Estimates, from a fitted model

# ML-estimated mean atomic volume [Å³ per atom]; ML-estimated formation enthalpy [eV atom⁻¹]; ML-estimated total thermal conductivity [W/(m K)]; ML-estimated Debye temperature [kelvins]
SnHf6I14, 34.1 -0.92 0.98 132
NiAs2H20N2S12F2, 13.61 -0.39 1.13 262
H4BiPO6 (Pbca, No. 61), 10.74 -1.49 1.27 317
FePr3I3, 34.1 -1.08 0.74 155
GaCdMgCaF9, 12.66 -3.31 2.07 389
Ba2Tl2Sn2Se2S5, 29.9 -1.11 0.57 168
Na2Cd2O3 (P21/c), 14.70 -1.40 3.02 316
La1.6Nd0.4O3Fe2S2, 16.16 -2.40 2.15 340
Al3In5Cl12 (R3c), 30.1 -1.37 0.55 128
MgLiN3O9, 11.66 -0.96 1.93 362
Be2Sr3H6Se3S14, 19.22 -0.74 0.97 257
Ag6GaO8, 14.09 -0.41 2.73 268
FeAlNd3Se7 (P6_3, No. 173), 24.3 -1.65 0.91 228
ZnMgF4, 11.24 -3.26 5.9 473
Ba3B10Br2S17 (C2/c, No. 15), 21.1 -0.99 1.42 261
LuLi3HBrO2, 13.03 -2.22 2.80 336
Ba2Ca2Bi2O, 31.0 -1.67 0.92 201
BaBiO2(NO3), 16.03 -1.45 1.24 221
Ag3NbHO2F7 (Pbcn, No. 60), 13.84 -1.81 0.68 193
BiAg2, 21.4 0.06 21.9 162
NaScZrS4, 22.1 -1.89 2.13 305
AuAsO4, 15.01 -0.82 7.0 201
CeH4C4O10, 11.21 -1.58 2.31 353
KH7Se4, 19.18 -0.28 1.71 160
lithium samarium molybdate, 13.46 -2.54 2.52 347
Yb(TeO3)F (P21/c), 13.77 -2.65 2.31 318
Ce2Ga8.28Si0.72AlGe2 (P4/nmm, No. 129), 19.70 -0.40 13.4 284
ReSrH4BrO6, 13.56 -1.59 1.13 245
CuPtDy, 18.23 -0.76 31.9 226
Zn0.41Mg0.59Se, 24.5 -1.23 3.77 259
Mg5Al3F19, 11.05 -3.88 7.1 602
Ce5RbC2Cl10 (P2_1/c, No. 14), 26.4 -2.28 0.96 214